Rough figures, taken from calculations and perturbed at random.

Approximate DFT (r2SCAN) predicts the upper limit of the migration energy for three-dimensional diffusion for Al migration by the interstitial mechanism in SnO (P4/nmm, tetragonal, charge +3) (remark: The lowest form's or the saddle's largest moves, in the smaller cell and then in HSE06, add up to over 0.8 Å, so HSE06's value is less sure) to be about 2.1 eV.
Next is Cmce FeSi2(110) deposited on Fm-3m PbSe(111), where approximate r2SCAN+rVV10 with HSE06 band edges puts the conduction band offset ΔEc (positive if lower in PbSe) at about 0.5 eV.
Entry for vacancy-mediated Ta diffusion on the Ti sublattice in hcp titanium (P6_3/mmc, #194): approximate DFT (r2SCAN) binding energy between a solute atom and a vacancy (positive if favourable) = about 0.08 eV.
For a system consisting of a bilayer with PdSe2 on top of MoTeS (remark: this method failed a lab check: barrier for holes), the approximate r2SCAN+rVV10 with HSE06 band edges valence band offset ΔEv (positive if lower in PdSe2) is about 0.3 eV.
Going by approximate DFT (r2SCAN), the E_seg (relative to bulk In0.5Ga0.5P) for Te in place of P at the interface of In0.5Al0.5P on In0.5Ga0.5P(001) (0.78×10¹⁴ per cm²) should be about 0.06 eV.
The approximate HSE06 + SOC result for the valence band offset ΔEv (positive if lower in In0.3125Ga0.6875As0.75P0.25) of the AlAs–In0.3125Ga0.6875As0.75P0.25 heterointerface on a (001) Al0.625Ga0.375As substrate is -0.5 eV.
Entry for an oxygen divacancy (VO–VO) in rutile (titanium(IV) oxide) (remark: sensitive to the host's soft mode; v_O–v_O(+4) may not be converged): approximate hybrid DFT (HSE06) (0/4+) charge transition level below the CBM = about 0.20 eV.
As for Na on Zn's site next to a vacancy of Zn in wurtzite ZnO (P63mc) (remark: the host may rearrange around Na_Zn–v_Zn(0)), the (2-/0) charge transition level above the VBM with approximate DFT (r2SCAN) comes out at 0.1 eV.
